## 83.7SiO2·12.8Ta2O5·3.5La2O3 glass
ML-r2SCAN meta-GGA results
remark: a learned potential made the glass
formation energy per atom: -3.0 eV/atom

## Cu2TlCsO2 [P-4, #81], temp. 300 K
ML-r²SCAN+U results
lattice thermal conductivity without isotope scattering: 0.6 W/mK

## Pd [Fm-3m], dilute Cr solute
ML-r2SCAN meta-GGA results
heat of solution ΔH_sol from the pure element: -0.7 eV

## Al4SiC4 [P63mc], Mg on Al's site, in the growth that favours it most
ML-r²SCAN with HSE06 band edges results
remark: further charges may be stable
formation energy with the Fermi level at midgap: 0.5 eV

## AlNb3N (130) surface [Cmcm, #63]
ML-r2SCAN meta-GGA results
electron work function: 4.2 eV

## interface between Ti3Tc and hafnium oxide, with 2 interfacial O atoms per nm²
ML-r2SCAN meta-GGA results
remark: a learned potential made the glass
unrelaxed W_sep: 3.9 J/m2

## NbBaSbO6 [P-31c, #163]
ML-DD-RSH-CAM with spin-orbit coupling results
predicted E_gap: 5.8 eV

## Ga2GeSe4 [Pm-3m, #221]
ML-G0W0 with spin-orbit coupling results
predicted E_gap: 0.6 eV

## GaTa2Hf (010) surface [Cmcm, #63]
ML-RPBE results
H adsorption energy (RPBE): -0.5 eV

## NdZn3P3 [P63/mmc]
ML-r2SCAN meta-GGA results
electron effective mass: 0.4 m₀

## TaCoSr2O6 (111) surface [Fm-3m, #225], from the bulk band edges
ML-HSE06 hybrid DFT results
ionization potential: 5.9 eV

## AlGdCaO4 [I4mm, #107]
ML-r²SCANh results
remark: without LO-TO splitting
highest optical phonon frequency at Γ: 737 cm⁻¹